According to ML-HSE06, As12 Ba10 Se3 Sn1(010) surface (#55) (from the bulk band edges) has an ionization potential of 2.8 eV.
According to ML-r2SCAN+rVV10, the ML Bi$_{2}$Se$_{3}$/Co (10$\bar{1}$0) interface has a unrelaxed work of separation of 3.2 J/m².
At the ML-HSE06 + SOC level, the junction between Ge$_{0.90625}$Si$_{0.09375}$ and ZnS$_{0.3125}$Se$_{0.4375}$Te$_{0.25}$ on a (110) GaAs substrate (remark: this method failed a lab check) shows a hole barrier from the first layer into the second of 1.2 eV.
At the ML-r2SCAN+U and HSE06 level, O3 Ti1 Zr1 (#19) shows an electronic permittivity of 7.3.
At the ML-r2SCAN+U on a learned potential's paths level, vacancy-mediated O self-diffusion in Co1 O2 Sn1 (#166) (path: the easiest) shows a migration barrier of 2.2 eV.
According to ML-r2SCAN, amorphous S73Y27 oxide (remark: a learned potential made the glass) has an estimated gap with tail states of 4.4 eV.
At the ML-r2SCAN level, In1 Pd1 Pt1 Y1 (#164) shows an estimated band gap of 0.0 eV.
At the ML-r2SCAN level, Be1 Os1 Si1 (#107) shows a hole mass of 0.3 m_e.